Estimates for ideal, clean interfaces

Within ML-estimated r2SCAN+rVV10, a film of CoPt (001) on CrB (021) is found to have a work of interfacial separation of 6.2 J m⁻².
P-3m1 Ni2In3(0001) on Fm-3m KF(100) was studied in ML-estimated r2SCAN+rVV10 (remark: this method failed a lab check: work of separation), where its work of interfacial separation equals 0.4 J m⁻².
Within ML-estimated r2SCAN+rVV10, a film of Pd (001) on Mg-terminated KMgF3 (001) (remark: this method failed a lab check: a work of adhesion's change between two substrates) is found to have a work of separation (WoS) of 0.6 J m⁻².
Within ML-estimated r2SCAN+rVV10, a film of Li (110) on quartz-type GeO2 (0001) (remark: this method failed a lab check: a work of adhesion's change between two substrates) is found to have a work of separation (WoS) of 2.4 J m⁻².
Within ML-estimated r2SCAN+rVV10, a film of VB (001) on SrCaSi (001) (remark: this method failed a lab check: work of separation) is found to have a work of interfacial separation of 2 J m⁻².
a film of InGaO3 (11-20) on NiO (100) was studied in ML-estimated r2SCAN+rVV10, where its work of interfacial separation equals 1.3 J m⁻².
Within ML-estimated r2SCAN+rVV10, a film of Mn2Au (103) on ScN (100) (remark: this method failed a lab check: work of separation) is found to have a work of interfacial separation of 1.6 J m⁻².
Within ML-estimated r2SCAN+rVV10, Fm-3m Pt(100) on R-3 ZnPdF6(01-12) (remark: this method failed a lab check: work of separation) is found to have a work of interfacial separation of 1 J m⁻².
I4/mcm Zr2Ni(211) on Fm-3m Ni(111) was studied in ML-estimated r2SCAN+rVV10, where its work of interfacial separation equals 4.5 J m⁻².
Within ML-estimated r2SCAN+rVV10, a film of PbCl2 (100) on NaF (100) is found to have a work of interfacial separation of 0.2 J m⁻².
Within ML-estimated r2SCAN+rVV10, a film of Y3Ge5 (011) on Pd3Te2 (010) is found to have a work of interfacial separation of 2 J m⁻².
I4/mcm Ta2Si(211) on P-4m2 InGaSb2(100) [zincblende (110)] was studied in ML-estimated r2SCAN+rVV10 (remark: this method failed a lab check: work of separation), where its work of interfacial separation equals 2 J m⁻².